- Rb5AuCl4 in Pnma: ML-r2SCAN+rVV10 CBM effective mass 0.85 m_e
- Zn4Ga(CN2)N3 in P21/c: ML-r2SCAN meta-GGA CBM effective mass 0.32 m_e
- TeP2O7 in P-1: ML-r2SCAN meta-GGA CBM effective mass 1.57 m_e
- Rb2Co2AgF9 in P-1: ML-r2SCAN+U CBM effective mass 27.6 m_e